Estimated by a model fitted to DFT

1. anatase (TiO2), complex of a nitrogen interstitial and tin replacing titanium: surrogate HSE complex binding energy (energy released on pairing) for Sn_Ti[0] + N_i[0] → (Sn_Ti-N_i)[0] 0.01 eV
2. zircon-type HfSiO4, complex of a manganese interstitial and boron replacing silicon: surrogate HSE complex binding energy (energy released on pairing) for B_Si[1-] + Mn_i[0] → (B_Si-Mn_i)[1-] 0.49 eV
3. monoclinic ZrO2 [P21/c], Be on Zr's site next to interstitial O: estimated HSE complex binding energy (energy released on pairing) for Be_Zr[0] + O_i[1+] → (Be_Zr-O_i)[1+] 1.94 eV
4. cubic BN [#216], complex of sulfur replacing nitrogen and aluminum replacing boron: ML-predicted HSE complex binding energy (energy released on pairing) for Al_B[0] + S_N[1+] + 2 e⁻ → (Al_B-S_N)[1-] -0.63 eV
5. zinc-blende AlAs [F-43m], vacancy of Al next to interstitial Cl: surrogate HSE complex binding energy (energy released on pairing) for V_Al[0] + Cl_i[1+] → (V_Al-Cl_i)[1+] 1.45 eV
6. rutile SnO2 [P42/mnm], In on Sn's site next to Re on Sn's site: ML-estimated HSE complex binding energy (energy released on pairing) for Fermi energy at the valence band edge 0.65 eV
7. A-type La2O3, complex of a fluorine interstitial and carbon replacing lanthanum: estimated HSE complex binding energy (energy released on pairing) for Fermi energy at the conduction band edge -0.14 eV
8. beta-Si3N4 [#176], complex of a chromium interstitial and yttrium replacing silicon: ML-HSE complex binding energy (energy released on pairing) for Y_Si[1-] + Cr_i[0] → (Y_Si-Cr_i)[1-] 0.56 eV
9. 4H-SiC [#186], complex of a nickel interstitial and sulfur replacing silicon: ML-predicted HSE complex binding energy (energy released on pairing) for Fermi energy at the conduction band edge 1.14 eV
10. beta-Ga2O3 [#12], complex of strontium replacing gallium and chlorine replacing oxygen: estimated HSE complex binding energy (energy released on pairing) for Cl_O[1+] + Sr_Ga[0] → (Cl_O-Sr_Ga)[1+] 0.25 eV
11. diamond cubic Si, complex of substitutional zinc and substitutional indium: estimated HSE complex binding energy (energy released on pairing) for Fermi energy at the valence band edge 1.47 eV
12. bixbyite In2O3 [#206], complex of a hydrogen interstitial and an iron interstitial: ML-HSE complex binding energy (energy released on pairing) for Fermi level at the host's own trapped hole's level -1 eV